These calculated values have been blurred a little, so none is exact

approximate HSE06 run on monoclinic HfO2, complex of carbon in place of one oxygen atom and niobium replacing a hafnium atom (remark: C_O–Nb_Hf(+7) may not be converged; C_O–Nb_Hf(+5) may not be converged) finished: transition level above valence band (+7/+5) = 2.01 eV
approximate HSE06 run on α-quartz SiO2, single N atom replacing O as a nearest neighbour of C substituting for O finished: transition level for +1/0 relative to the VBM = 2.81 eV